Machine-learning estimates, not calculations

{"compound": "SiC", "system": "Na on Si moving with a neighbouring V_Si with charge +1, 3C", "method": "ML-r2SCAN", "kinetic barrier to long-range diffusion [eV]": 5.54}
{"compound": "baddeleyite-type hafnium oxide", "system": "interstitial N atom paired with an interstitial vanadium atom", "method": "ML-predicted HSE", "remark": "shallow levels aren't counted", "(0/-) acceptor level below the conduction band [eV]": 1.74}